Machine-learning estimates, not calculations

ML-predicted r2SCAN+rVV10 predicts that TiSi2-type RuAl2(001)/rhombohedral BaTiO3(11-20) has a work of separation of 1.2 J/m2.

ML-predicted r2SCAN+rVV10 predicts that Fd-3m NdPt2(100) on Pm-3m FeCo(110) has a work of separation of 3.5 J/m2.

ML-predicted r2SCAN+rVV10 predicts that hexagonal Pr(0001)/tetragonal Sr4As2O(001) (remark: this method failed a lab check: work of separation) has a work of separation of 0.9 J/m2.

ML-predicted r2SCAN+rVV10 gives cubic Fe4N(111)/cubic TbHg(111) a work of separation of 3.5 J/m2.

ML-predicted r2SCAN+rVV10 gives I4/m Ti5Se4(100) on F-43m CuI(110) (remark: this method failed a lab check: work of separation) a work of separation of 0.3 J/m2.

ML-predicted r2SCAN+rVV10 gives orthorhombic FeB(110)/fcc Ni(111) a work of separation of 3.9 J/m2.

ML-predicted r2SCAN+rVV10 gives P42/mnm SnO2(100) on Immm RbO(011) a work of separation of 0.6 J/m2.

ML-predicted r2SCAN+rVV10 predicts that Ag(001) deposited on α-MoB-structured MoB(112) (remark: this method has passed no lab check, and failed one on pairs that react) has a work of separation of 2.3 J/m2.